Surrogate-model predictions

estimated DFT-HSE06 predicts that a Cl atom occupying an O lattice site complexed with a C interstitial defect in alpha-Al2O3 in R-3c, #167 (remark: shallow levels aren't counted) has a transition level above valence band (+5/+3) of 1.72 eV.

ML-estimated DFT-HSE06 gives a Fe atom occupying a Hf lattice site complexed with the O vacancy in orthorhombic HfO2 in Pca21, #29 (remark: shallow levels aren't counted) a transition level above valence band (-2/-4) of 5.53 eV.

ML-estimated DFT-HSE06 gives Mo on Al's site next to Nb on Al's site in wurtzite AlN in P63mc (remark: shallow levels aren't counted) a transition level above valence band (+5/+4) of 0.21 eV.

ML-predicted DFT-HSE06 predicts that an Au atom occupying a C lattice site complexed with the C vacancy in 4H-CSi (remark: shallow levels aren't counted) has a transition level above valence band (0/-1) of 1.91 eV.